Crystal; Symmetry; Theory; Phonon-limited resistivity at 300 K [μΩ cm]
Ga₄NiTm; No. 63; ML-r2SCAN meta-GGA; 21.3